None of the values below was calculated or measured; each is a machine-learned estimate of what the named method would yield. Some random noise has been added.

For a single Mo interstitial at the interface of Ge (110) with an overlayer of Ni2In (remark: an idealized interface), the ML-predicted DFT (r2SCAN) best-site segregation energy is about -2.1 eV.
Q: What is the ML-predicted DFT (r2SCAN) segregation energy (best interface site versus semiconductor bulk, negative values favour pile-up) for an interstitial Na atom at the interface of SiGe (001) with an overlayer of NiSb (remark: an idealized interface)? A: about -1.76 eV.
The dopant segregation energy (best interface site relative to the semiconductor interior, negative if the interface is preferred) for the LaCu2 (relaxed from COD 1524225)/Si (111) interface with substitutional Se on the Si site (remark: an idealized interface), according to ML-predicted DFT (r2SCAN), is about -2.00 eV.
Property: dopant segregation energy; system: an interface between a-Hf2La2O7 and Si (001) containing Mg substituting for Si (remark: an idealized interface; a learned potential made the glass); ML-predicted DFT (r2SCAN) value: -1.6 eV.
If you need the dopant segregation energy (best interface site relative to the semiconductor interior, negative if the interface is preferred) for As on the Si sublattice at the plane of contact between TiPt3 and Si (110) (remark: an idealized interface), ML-predicted DFT (r2SCAN) gives about -0.7 eV.
For Cr at an interstitial site at the interface of Ge (110) with an overlayer of La (remark: an idealized interface), the segregation energy per dopant atom expected from ML-predicted DFT (r2SCAN) is about -2.40 eV.
We report the ML-predicted DFT (r2SCAN) bulk-to-interface transfer energy (dopant energy at the best interface site minus that in the semiconductor) for the Te_Si substitutional defect at the junction of a-SrO and SiGe (001) (remark: an idealized interface; a learned potential made the glass) as -0.8 eV.
In the case of the As_Si substitutional defect placed at the Ir2Si-on-Si (110) interface (remark: an idealized interface), the segregation energy (energy change on moving the dopant from inside the semiconductor to its most stable interface site) from ML-predicted DFT (r2SCAN) is -0.8 eV.
The ML-predicted DFT (r2SCAN) functional places the segregation energy (final minus initial energy as the dopant leaves the semiconductor interior for the best interface site) for Al occupying one Ge site at an interface site in the Bi/Ge (001) stack (remark: an idealized interface) at -0.4 eV.
Q: What is the ML-predicted DFT (r2SCAN) best-site segregation energy (interface minus semiconductor interior) for an extra Ta atom between lattice sites at the plane of contact between HfAl3 (D023) and Ge (110) (remark: an idealized interface)? A: about -2.76 eV.
The interfacial segregation energy (energy at the preferred interface site, taking the semiconductor interior as zero) for the Mn interstitial at an interface site in the Pd5B2/Si (111) stack (remark: an idealized interface), according to ML-predicted DFT (r2SCAN), is -1.5 eV.
If ML-predicted DFT (r2SCAN) is used for S at an interstitial site at the Pt2Si/Si (110) interface (remark: an idealized interface), the resulting dopant segregation energy (best interface site relative to the semiconductor interior, negative if the interface is preferred) is -1.1 eV.
Within ML-predicted DFT (r2SCAN), the interfacial segregation energy (energy at the preferred interface site, taking the semiconductor interior as zero) for interstitial W at the interface between Sc3CoC4 and SiGe (001) (remark: an idealized interface) comes to -2.2 eV.
Property: interface segregation energy; system: a single Nb interstitial in the interfacial region of Ti5Si3/SiGe (001) (remark: an idealized interface); ML-predicted DFT (r2SCAN) value: -2.3 eV.
Evaluating the solute segregation energy (energy with the dopant at its preferred interface site less that with it in the semiconductor) for an interface between a-Ho2Si2O7 and Si (001) containing a single C interstitial (remark: an idealized interface; a learned potential made the glass) with ML-predicted DFT (r2SCAN) gives -0.1 eV.
